Estimates, from a fitted model

# ML-estimated band gap [eV]; ML-estimated thermal conductivity κ [W/(m K)]; ML-estimated heat of formation [eV/at.]; ML-estimated mean atomic volume [Å³]; ML-estimated bulk modulus [gigapascals]
Cs2CCl6 (No. 225), 5.17 0.59 -1.4 30 8.7
KSbTe2, 0.50 0.80 -0.56 35 24.1
Co0.4Ba1.6Br2O, 3.06 0.99 -2.5 27 35.0
CaGd2Mn2O7, 1.59 2.30 -3.0 12.0 154
Li2Ga2SnS6, 3.13 2.45 -1.0 22 33.0
KPSi2O7, 7.86 2.48 -2.9 12.9 70
BaV2Se0.75S0.25O8, 2.36 1.39 -2.3 14.1 52
KSrCl3, 7.45 1.53 -2.6 31 22.8
NiAl2Se4, 1.32 3.99 -0.9 22 39.3
Zn1.007Te0.945Sb0.0122P0.0368, 2.05 5.5 -0.58 28 50
Ag4.8Li0.2GaO4, 1.84 1.20 -0.71 14.8 87
K2BaGeS4 (No. 122), 3.80 1.27 -1.5 27 27.3
Al2Pt2O7 (No. 225), 2.35 16.2 -1.9 9.6 258
CuHgLiSe4Si, 1.48 0.88 -0.58 23 54
Si0.4Sn0.6, 0.62 16.2 0.04 28 61
C6O2BrIF4, 2.80 1.25 -0.72 16.2 8.6
Rb2CdBr2Cl2, 4.31 0.75 -1.8 33 18.5
Rb1.9K0.1HBrO, 4.68 0.81 -1.6 26 16.8
Rb2Ge0.97Tb0.03B4O9, 5.39 2.25 -2.5 13.6 44.9
V0.1005Ir0.5695S2, 1.30 6.0 -0.47 18.8 64
Na0.15Ag1.85CuS2, 0.98 0.401 -0.22 18.6 60
GaFeSe3, 1.21 2.96 -0.58 22 37.4
FeSbS0.94Se0.06 (No. 14), 0.20 6.4 -0.38 16.8 109
Rb5Li2NdF10, 9.38 0.78 -3.3 17.5 33.3
Ca2MgGe2O7, 5.49 2.35 -2.7 13.6 90
Al2NiPdS6, 1.23 3.88 -0.8 18.4 54
Pb4Br2O3, 2.75 0.88 -1.2 23 32.1
Zn0.94Cd0.06Te, 2.22 6.0 -0.59 28 49.5
NaSnAsS5, 2.18 1.18 -0.55 24 21.6
Rb6Si2Se7, 2.88 0.70 -1.2 34 16.5
Cs2AgTiF6, 3.34 0.77 -3.0 18.1 35.1
Pb3P2Se0.2S7.8, 2.29 0.66 -0.48 24 30.1